Estimated by a model fitted to DFT

| crystal | space group | system | functional | remark | result |
|---|---|---|---|---|---|
| alpha-aluminum oxide | - | vacancy–chromium defect pair (V_O–Cr_i) | ML-estimated hybrid DFT (HSE06) | - | binding energy (positive if they attract) (v_O(+1) + Cr_i(+1) → v_O–Cr_i(+2)) 1.41 eV |
| fluorite calcium fluoride | - | gallium–manganese defect pair (Ga_F–Mn_Ca) | ML-hybrid DFT (HSE06) | shallow levels aren't counted | transition level above valence band (+2/+1) 4.53 eV |
| monoclinic gallium(III) oxide | - | hafnium–nickel defect pair (Hf_Ga–Ni_i) | ML-predicted hybrid DFT (HSE06) | - | binding energy (positive if they attract) (Hf_Ga(+1) + Ni_i(+2) → Hf_Ga–Ni_i(+3)) -0.95 eV |
| rutile titanium dioxide | - | migration of the selenium interstitial, neutral | ML-hybrid DFT (HSE06) | - | migration barrier 0.98 eV |
| 4H-silicon carbide | No. 186 | lanthanum–nitrogen defect pair (La_Si–N_C) | ML-estimated hybrid DFT (HSE06) | shallow levels aren't counted | transition level above valence band (+1/0) 0.54 eV |
| monoclinic ZrO2 | P21/c | Ga on O's site next to Sc on Zr's site | surrogate hybrid DFT (HSE06) | shallow levels aren't counted | transition level above valence band (+4/+2) 2.31 eV |
| bixbyite yttria | - | germanium–phosphorus defect pair (Ge_Y–P_Y) | ML-predicted hybrid DFT (HSE06) | - | binding energy (positive if they attract) (between neutral defects) 1.56 eV |
| Ge (germanium) | - | beryllium–zinc defect pair (Be_Ge–Zn_Ge) | estimated hybrid DFT (HSE06) | shallow levels aren't counted | transition level below conduction band (-3/-4) 0.12 eV |
| GaN (gallium nitride) | - | germanium–copper defect pair (Ge_Ga–Cu_i) | ML-predicted hybrid DFT (HSE06) | - | binding energy (positive if they attract) (between neutral defects) 0.88 eV |
| zinc-blende GaSb | F-43m | C on Sb's site next to Ga on Sb's site | surrogate hybrid DFT (HSE06) | - | binding energy (positive if they attract) (Fermi level at the valence band's top) 0.08 eV |
| GaAs (gallium arsenide) | - | vacancy–fluorine defect pair (V_As–F_i) | ML-hybrid DFT (HSE06) | shallow levels aren't counted | transition level above valence band (+2/0) 0.27 eV |
| C54 titanium disilicide | - | vacancy-mediated nitrogen diffusion on the silicon sublattice | surrogate DFT (r2SCAN) | - | migration barrier 1.1 eV |